Y₃Zn₅Cu₇Ru₉ (space group Pnma, #62)
functional: ML-r2SCAN meta-GGA
abs. cross section per particle volume (small sphere in water, 700–1350 nm): 3.68 μm²/μm³

BaSrZr₂Ge₁₂ (space group P321, #150)
functional: ML-r2SCAN meta-GGA
K/μ: 1.68

Cr(110) deposited on FeB-structured HfSi(210)
functional: ML-r²SCAN+rVV10
remark: this method failed a lab check
angle of contact: 80 degrees

Ba₂RhZn₃Ge₄ (space group P4̄m2, #115)
functional: ML-r2SCAN meta-GGA
ε″ (interband, 0.5 eV): 74

Ca6Ga2Ir3Os2 (space group P-62m)
functional: ML-r2SCAN meta-GGA
Fermi-level density of states g(E_F) in the presence of SOC: 0.506 per eV per atom

BaLa2Mn2O7 (space group I4/mmm)
functional: ML-r²SCAN+U
bulk modulus (K): 150 GPa

CaY₂BiO₆ (space group P2₁/c, #14)
functional: ML-PBEsol+U
max. polar LO freq.: 584 1/cm

NaAlSiSe₄ (space group I4̄, #82)
functional: ML-r²SCAN+rVV10
predicted slope of E_g versus the natural logarithm of volume: 0.54 eV